Estimated by a model fitted to DFT

{"compound": "SiC", "space_group": "P63mc", "system": "Mo migration by the vacancy mechanism, 4H, on Si's site, paired with a vacancy of Si, charge +2", "method": "surrogate r2SCAN", "migration barrier [eV]": 5.4}
{"compound": "zinc blende CdTe", "system": "interstitial Hf (Hf_i) diffusion, q = 0", "method": "ML-predicted r2SCAN", "migration barrier [eV]": 1.13}
{"compound": "monoclinic ZrO2", "system": "V_O-mediated C_O diffusion, q = -2", "method": "ML-r2SCAN", "migration barrier [eV]": 2.93}
{"compound": "diamond-cubic C", "system": "V_C-mediated Ru_C diffusion, q = -2", "method": "surrogate r2SCAN", "migration barrier [eV]": 7.55}
{"compound": "ZnTe", "space_group": "F-43m", "system": "Cr migration by the interstitial mechanism, zinc-blende, charge +3", "method": "ML-predicted r2SCAN", "migration barrier [eV]": 1.06}
{"compound": "rutile GeO2", "system": "interstitial In (In_i) diffusion, q = +1", "method": "ML-predicted HSE06", "migration barrier [eV]": 0.57}
{"compound": "orthorhombic YF3", "system": "interstitial Cu (Cu_i) diffusion, q = 0", "method": "ML-r2SCAN", "migration barrier [eV]": 0.72}
{"compound": "β-Ga2O3", "system": "interstitial Pd (Pd_i) diffusion, q = +2", "method": "estimated r2SCAN", "migration barrier [eV]": 0.79}
{"compound": "ordered zinc blende SiGe", "system": "interstitial Al (Al_i) diffusion, q = -1", "method": "estimated HSE06", "migration barrier [eV]": 1.14}
{"compound": "bixbyite Sc2O3", "system": "interstitial Nb (Nb_i) diffusion, q = +2", "method": "ML-predicted r2SCAN", "migration barrier [eV]": 2.17}
{"compound": "zinc blende BAs", "system": "interstitial Be (Be_i) diffusion, q = +2", "method": "ML-predicted r2SCAN", "migration barrier [eV]": 0.95}
{"compound": "rhombohedral LaAlO3", "system": "interstitial S (S_i) diffusion, q = 0", "method": "surrogate r2SCAN", "migration barrier [eV]": 1.14}
{"compound": "WS2", "space_group": "P63/mmc", "system": "vanadium migration by the interstitial mechanism, bulk 2H, charge +2", "method": "ML-predicted r2SCAN", "migration barrier [eV]": 1.46}
{"compound": "wurtzite GaN", "system": "interstitial Mo (Mo_i) diffusion, q = 0", "method": "ML-r2SCAN", "migration barrier [eV]": 1.7}
{"compound": "θ-Al2O3", "system": "interstitial Cd (Cd_i) diffusion, q = +2", "method": "ML-estimated HSE06", "migration barrier [eV]": 0.86}
{"compound": "fluorite-type CoSi2", "system": "V_Si-mediated Ca_Si diffusion", "method": "ML-r2SCAN", "migration barrier [eV]": 2.27}
{"compound": "rock salt TiC", "system": "interstitial F (F_i) diffusion", "method": "ML-estimated r2SCAN", "migration barrier [eV]": 2.89}
{"compound": "rock salt ZrN", "system": "V_Zr-mediated Bi_Zr diffusion", "method": "ML-estimated r2SCAN", "migration barrier [eV]": 3.87}
{"compound": "fluorite-type NiSi2", "system": "interstitial F (F_i) diffusion", "method": "ML-predicted r2SCAN", "migration barrier [eV]": 0.64}
{"compound": "wurtzite ZnO", "system": "interstitial Ru (Ru_i) diffusion, q = +2", "method": "ML-r2SCAN", "migration barrier [eV]": 1.46}
{"compound": "fluorite-type CaF2", "system": "interstitial Ta (Ta_i) diffusion, q = +3", "method": "estimated r2SCAN", "migration barrier [eV]": 2.29}
{"compound": "Y2O3", "space_group": "Ia-3", "system": "P migration by the interstitial mechanism, bixbyite, charge +5", "method": "ML-r2SCAN", "migration barrier [eV]": 2.88}
{"compound": "cuprite Cu2O", "system": "interstitial P (P_i) diffusion, q = +3", "method": "surrogate r2SCAN", "migration barrier [eV]": 1.03}
{"compound": "GaSb", "space_group": "F-43m", "system": "Ca migration by the vacancy mechanism, zinc-blende, on Ga's site, paired with a vacancy of Ga, charge -2", "method": "surrogate r2SCAN", "migration barrier [eV]": 2.05}
{"compound": "zinc blende ZnSe", "system": "interstitial C (C_i) diffusion, q = 0", "method": "estimated HSE06", "migration barrier [eV]": 1.17}
{"compound": "zinc blende GaAs", "system": "interstitial F (F_i) diffusion, q = +1", "method": "surrogate HSE06", "migration barrier [eV]": 1.7}
{"compound": "MoS2", "space_group": "P63/mmc", "system": "Pt migration by the interstitial mechanism, bulk 2H, charge +2", "method": "ML-estimated r2SCAN", "migration barrier [eV]": 1.15}
{"compound": "La2O3", "space_group": "P-3m1", "system": "Cl migration by the interstitial mechanism, hexagonal, charge +3", "method": "ML-estimated r2SCAN", "migration barrier [eV]": 1.57}